Surrogate-model predictions

We ran ML-estimated HSE06 hybrid DFT on a Be-for-Hf substitution next to a C-for-O substitution (Be_Hf–C_O) in hafnium oxide (HfO2) [Pca21, no. 29] and found that its binding energy (positive if they attract) (Fermi level at the host's own trapped hole's level) is 2.11 eV.